Estimates, from a fitted model

For each compound: ML-estimated volume per atom [Å³]; ML-estimated formation enthalpy [eV/atom]; ML-estimated thermal conductivity κ [W/(m K)]
CoAu (#194): 14.13, 0.10, 43.3
TaH4P4O6 (#15): 13.80, -1.42, 2.58
Sr2Ca7Cu6P10: 19.86, -0.96, 2.75
RbMnCl3 (rubidium manganese trichloride): 26.5, -1.93, 1.17
Zn3Pb3Se9NO4 (#1): 23.7, -0.59, 0.83
W3S3Br: 20.2, -0.64, 2.94
Mg4BiSbO: 20.7, -1.08, 1.75
B14GeO: 8.18, -0.33, 29.0
Na6GeSO8: 12.87, -2.03, 1.84
Mg3Fe2Se6O18: 13.21, -1.56, 2.41
Ba2O: 41.3, -1.90, 5.4
HgSIO: 26.3, -0.57, 0.75
H7WC3I6O2N: 20.4, -0.39, 1.25
Rb2HVCl6: 25.5, -1.73, 0.86
Na6Gd2ClO7F3: 14.32, -2.49, 1.33
Ge0.23S0.77: 24.9, -0.31, 3.41
RbGeClO6: 15.08, -0.92, 2.24
NiFe1.11Ga0.89O4: 10.29, -1.78, 7.3
Rb2SiMo3O12: 16.11, -2.25, 1.53
LiMgH3: 9.34, -0.32, 6.5
Ca16Nb5N19: 16.04, -1.27, 4.55
BaCBrNO: 20.5, -1.72, 1.23
LaSi12Os4: 15.00, -0.43, 9.0
K2CdN2O14: 15.08, -0.64, 1.13